Properties predicted by machine learning.

formula	functional	remark	result
amorphous Si58Ti23La19 oxide	ML-r2SCAN	a learned potential made the glass	estimated bandgap energy with band tails included 3.38 eV
glassy GaO1.04N0.31	ML-HSE06	a learned potential made the glass	estimated bandgap energy with band tails included 3.26 eV
glassy SiO2-Y2O3-MgO-TiO2 (molar ratio 53:20.5:18.1:8.4)	ML-HSE06	a learned potential made the glass	estimated bandgap energy with band tails included 4.80 eV
amorphous Si78Mg16Y6 oxide	ML-HSE06	a learned potential made the glass	estimated bandgap energy with band tails included 5.76 eV
amorphous Ge67Al25La8 oxynitride with 39% N	ML-r2SCAN	a learned potential made the glass	estimated bandgap energy with band tails included 2.78 eV
amorphous Si42Nd40La18 oxide	ML-r2SCAN	a learned potential made the glass	estimated bandgap energy with band tails included 4.45 eV
glassy S50Te34As12Ga4	ML-HSE06	a learned potential made the glass	estimated band gap excluding tail states 1.61 eV
amorphous Si47Ta33La20 oxide	ML-HSE06	a learned potential made the glass	estimated bandgap energy with band tails included 5.23 eV
glassy Si0.77Ta0.15Sc0.08O1.24N0.53	ML-HSE06	a learned potential made the glass	estimated bandgap energy with band tails included 3.67 eV
glassy SiO2-MgO-Al2O3 (molar ratio 50.6:34.5:14.9)	ML-HSE06	a learned potential made the glass	estimated bandgap energy with band tails included 5.40 eV
melt-quenched amorphous Si-Mg-Y-O-N (cation ratio Si:Mg:Y = 53:29:18, N/(N+O) = 0.07)	ML-HSE06	a learned potential made the glass	estimated bandgap energy with band tails included 4.97 eV
glassy Se55Ga32S13	ML-r2SCAN+D3	a learned potential made the glass	estimated band gap excluding tail states 1.72 eV
glassy Si0.81Al0.14Ti0.05O0.99N0.63	ML-HSE06	a learned potential made the glass	estimated bandgap energy with band tails included 3.35 eV
glassy Se62Sb38	ML-r2SCAN+D3	a learned potential made the glass	estimated band gap excluding tail states 1.31 eV
amorphous Si65Y15Ta13Ti7 oxide	ML-r2SCAN	a learned potential made the glass	estimated bandgap energy with band tails included 3.60 eV
amorphous Ge18Si10Ga7Te65	ML-HSE06	a learned potential made the glass	estimated band gap excluding tail states 1.39 eV
glassy Si0.8Ta0.16Sc0.04O1.5N0.37	ML-HSE06	a learned potential made the glass	estimated bandgap energy with band tails included 3.75 eV
amorphous Mg55Si45 oxynitride with 36% N	ML-r2SCAN	a learned potential made the glass	estimated bandgap energy with band tails included 3.10 eV
amorphous S42Ga8Se50	ML-r2SCAN+D3	a learned potential made the glass	estimated band gap excluding tail states 1.56 eV
glassy S68Ga17Ge15	ML-HSE06	a learned potential made the glass	estimated band gap excluding tail states 2.77 eV
glassy Si0.57Y0.43O1.15N0.42	ML-r2SCAN	a learned potential made the glass	estimated bandgap energy with band tails included 3.65 eV
glassy Al0.46Si0.45Sr0.09O0.86N0.55	ML-r2SCAN	a learned potential made the glass	estimated bandgap energy with band tails included 3.31 eV
glassy Te92Ge8	ML-HSE06	a learned potential made the glass	estimated band gap excluding tail states 1.14 eV
melt-quenched amorphous Si-Sc-O-N (cation ratio Si:Sc = 88:12, N/(N+O) = 0.29)	ML-r2SCAN	a learned potential made the glass	estimated bandgap energy with band tails included 3.28 eV
amorphous Mg34Ta30La28Sb8 oxide	ML-HSE06	a learned potential made the glass	estimated bandgap energy with band tails included 4.99 eV
glassy SiO2-Y2O3-Ta2O5 (molar ratio 94.7:3.7:1.6)	ML-r2SCAN	a learned potential made the glass	estimated bandgap energy with band tails included 4.81 eV
glassy SiO2-La2O3-MgO-Y2O3 (molar ratio 50:16.7:31:2.4)	ML-HSE06	a learned potential made the glass	estimated bandgap energy with band tails included 5.61 eV
glassy Si0.96Sr0.04O1.6N0.24	ML-HSE06	a learned potential made the glass	estimated bandgap energy with band tails included 4.88 eV
glassy MgO-La2O3-TiO2 (molar ratio 61.9:29:9)	ML-HSE06	a learned potential made the glass	estimated bandgap energy with band tails included 4.68 eV
glassy Te36As29Se15Sb12Ge8	ML-HSE06	a learned potential made the glass	estimated band gap excluding tail states 1.51 eV
amorphous Si76Ta24 oxide	ML-HSE06	a learned potential made the glass	estimated bandgap energy with band tails included 5.42 eV
amorphous As6Ge2Al4Te88	ML-HSE06	a learned potential made the glass	estimated band gap excluding tail states 1.18 eV